Machine-learning estimates, not calculations

According to ML-r²SCAN+rVV10, In(101) on WB(110) (α-MoB structure) (remark: this method has passed no lab check, and failed one on pairs that react) has a work of separation of 1.9 J/m².
According to ML-r²SCAN+rVV10, a cubic LiGa (110)/cubic Li (111) stack has a work of separation of 1.3 J/m².
According to ML-r²SCAN+rVV10, Pm-3n V3Sn(100) on P4/mmm MnPd(001) has a work of separation of 3.8 J/m².
According to ML-r²SCAN+rVV10, a hexagonal CuScO₂ (11-20)/cubic KMgF₃ (100) stack has a work of separation of 1.1 J/m².
According to ML-r²SCAN+rVV10, a tetragonal In (110)/tetragonal Mo₅Ge₃ (100) stack has a work of separation of 1.8 J/m².
According to ML-r²SCAN+rVV10, Fd-3m ZrW2(110) on Pnma Pt3Ge2(100) has a work of separation of 5.1 J/m².
According to ML-r²SCAN+rVV10, Pm-3m Sr3SnO(100) on P6/mmm NbAu2(11-20) has a work of separation of 2 J/m².
According to ML-r²SCAN+rVV10, Fm-3m TaN(100) on Fm-3m Pb(100) has a work of separation of 1.1 J/m².
At the ML-r²SCAN+rVV10 level, a monoclinic PrCuS₂ (001)/orthorhombic CaPtO₃ (010) stack shows a work of separation of 2.5 J/m².
According to ML-r²SCAN+rVV10, a tetragonal W₅Si₃ (101)/tetragonal Sr₃SiO₅ (110) stack (remark: this method failed a lab check: work of separation) has a work of separation of 1.6 J/m².
At the ML-r²SCAN+rVV10 level, a tetragonal FePt (101)/hexagonal InN (0001)A stack (remark: this method failed a lab check: work of separation) shows a work of separation of 2.6 J/m².
According to ML-r²SCAN+rVV10, a monoclinic Cu₂SiSe₃ (010)/cubic SrN₂O₆ (110) stack has a work of separation of 0.2 J/m².
At the ML-r²SCAN+rVV10 level, Fm-3m Rb2S(110) on Ia-3 Dy2O3(110) shows a work of separation of 0.9 J/m².
According to ML-r²SCAN+rVV10, I4/mcm Pt3Ge(211) on Fm-3m ScSb(100) has a work of separation of 2.2 J/m².
According to ML-r²SCAN+rVV10, a tetragonal V₃S (110)/tetragonal BaZrN₂ (001) stack (remark: this method failed a lab check: work of separation) has a work of separation of 1.5 J/m².
At the ML-r²SCAN+rVV10 level, P213 OsSi(110) on Fm-3m NaCl(110) shows a work of separation of 0.5 J/m².
According to ML-r²SCAN+rVV10, a cubic Fe (111)/hexagonal Ru (0001) stack has a work of separation of 4.4 J/m².
At the ML-r²SCAN+rVV10 level, a tetragonal MnGa (001)/orthorhombic Ge₂ON₂ (100) stack (remark: this method failed a lab check: work of separation) shows a work of separation of 2.9 J/m².
According to ML-r²SCAN+rVV10, NiSi (111) with an Ir (111) overlayer (remark: this method has passed no lab check, and failed one on pairs that react) has a work of separation of 4.4 J/m².
According to ML-r²SCAN+rVV10, an orthorhombic YGe (001)/cubic Nb₃Sn (100) stack has a work of separation of 2.8 J/m².
According to ML-r²SCAN+rVV10, a rhombohedral PtCoO₂ (01-12)/tetragonal YVO₄ (100) stack (remark: this method failed a lab check: work of separation) has a work of separation of 1.2 J/m².
According to ML-r²SCAN+rVV10, a monoclinic Pt₆Si₅ (001)/orthorhombic Mo₂C (101) stack has a work of separation of 4.2 J/m².
At the ML-r²SCAN+rVV10 level, a cubic TaN (100)/cubic PtAl (100) stack shows a work of separation of 2.4 J/m².
According to ML-r²SCAN+rVV10, an orthorhombic Sr₃SiO (100)/monoclinic ScTaO₄ (110) stack has a work of separation of 1.4 J/m².